Rough figures, taken from calculations and perturbed at random.

For the B_Ga-O_N complex in GaN, approximate HSE gives the binding energy (positive if they attract) (Fermi level at mid-gap) as about 0.7 eV.
With approximate HSE, the transition level above valence band (0/-1) for the C_N-N_O complex in Si₂N₂O (Cmc2₁) is about 2.0 eV.
For the valence offset (film less substrate) for LaSF(001) on AlAs(100), the approximate r2SCAN+rVV10 with HSE06 band edges value is about -2.60 eV.
Q: What is the approximate r²SCAN upper bound on the migration barrier (in all three dimensions) for Zn migration by the vacancy mechanism in GaN (P63mc, wurtzite, on Ga's site, paired with a vacancy of Ga, charge -4) (remark: The guest and the vacancy have formal charges of one sign, so they may repel, and be kept together only by the definition)? A: 2.1 eV.
In approximate r²SCAN, the migration barrier (in all three dimensions) associated with V_Mo-mediated Au_Mo diffusion in Mo is about 1.41 eV.
Method: approximate HSE; property: binding energy (positive if they attract) (between neutral defects); structure: Hf on Al's site next to a vacancy of Al in theta-Al2O3 (C2/m); value: 4.85 eV.
We consider the In_Hf-Ti_Hf complex in monoclinic HfO₂, for which the approximate HSE binding energy (positive if they attract) (between neutral defects) is about -0.33 eV.
If approximate HSE is used for the Al_Zr-Mg_Zr complex in monoclinic ZrO₂ (P2₁/c) (remark: the host may rearrange around Al_Zr–Mg_Zr(-1)), the resulting transition level above valence band (-1/-3) is 2.03 eV.
Note that the approximate HSE binding energy (positive if they attract) (between neutral defects) for the Al_Hf-Mg_Hf complex in HfZrO₄ (Pc, ordered alloy) (remark: the host may rearrange around Al_Hf–Mg_Hf(0); the host may rearrange around Mg_Hf(0)) is 1.55 eV.
In the approximate r2SCAN+rVV10 with HSE06 band edges description of P-4m2 InGaP2(100) [zincblende (110)] on P42/mnm RuIn3(101), the conduction offset (film less substrate) is about 1.37 eV.
The approximate r2SCAN+rVV10 with HSE06 band edges prediction for the electron barrier of a NbGa₃(001) contact to SrHfO₃(010) (remark: this method failed a lab check: a barrier's change between two metals on one substrate) is about 1.73 eV.
The approximate r²SCAN result for the metastable transition level above valence band (+1/0) of the N_C-P_Si complex in 4H-SiC is 2.3 eV.
Within approximate r2SCAN+rVV10 with HSE06 band edges, the electron barrier from the lower sheet into the upper for GaS on PbBi2Te4 comes to about 0.7 eV.
At the approximate r²SCAN level, the solute-vacancy binding energy (positive if they attract) for V_Ag-mediated W_Ag diffusion in Ag (remark: The lowest form has the vacancy as far from the guest as the definition allows, so they may repel, and be kept together only by the definition) is 0.03 eV.
